Machine-learning estimates, not calculations

monoclinic BiVO4(11-1) deposited on ilmenite-type CaSnO3(0001) by ML-predicted r²SCAN+rVV10 -> work of separation (WoS) 0.8 J/m²
Ta3B2(110) deposited on orthorhombic CsPbBr3(010) by ML-predicted r²SCAN+rVV10 (remark: this method failed a lab check: work of separation) -> work of separation (WoS) 1.8 J/m²
Im-3m W(100) on I4/mmm Ba2PbO4(110) by ML-predicted r²SCAN+rVV10 (remark: this method failed a lab check: work of separation) -> work of separation (WoS) 4.1 J/m²
MoN(10-10) deposited on SrTl(110) by ML-predicted r²SCAN+rVV10 -> work of separation (WoS) 2 J/m²